Estimated by a model fitted to DFT

## HoAuSn(110) on an InGaAs2(112) [zincblende (110)] substrate
ML-estimated r2SCAN+rVV10 results
work of separation: 1.46 J/m^2

## YGa2(0001) on a Sb2Te(0001) substrate
ML-estimated r2SCAN+rVV10 results
work of separation: 2.12 J/m^2

## P21/c Pd7Se2(10-1) on Im-3m V(100)
ML-estimated r2SCAN+rVV10 results
work of separation: 4.46 J/m^2

## Be(0001) on a RbYS2(11-20) substrate
ML-estimated r2SCAN+rVV10 results
remark: this method failed a lab check: work of separation
work of separation: 0.73 J/m^2

## Rb2O(111) on a ZnSe(111)A substrate
ML-estimated r2SCAN+rVV10 results
work of separation: 0.44 J/m^2

## TaSb2(20-1) on a cubic BN(100) substrate
ML-estimated r2SCAN+rVV10 results
remark: this method failed a lab check: work of separation
work of separation: 0.92 J/m^2

## La(111)/C49-structured TiSi2(111)
ML-estimated r2SCAN+rVV10 results
remark: this method has passed no lab check, and failed one on pairs that react
work of separation: 2.85 J/m^2

## PtSe2(0001) on a Ta2Se3(10-1) substrate
ML-estimated r2SCAN+rVV10 results
work of separation: 0.36 J/m^2